Machine-learning estimates for materials that may not exist (not first-principles results).

compound  space group  method  cohesive energy [eV/atom]
EuAgBi2Sb3  No. 25  ML-r2SCAN+rVV10  3.1
Ru18H15IO2S  No. 4  ML-r2SCAN+rVV10  4.6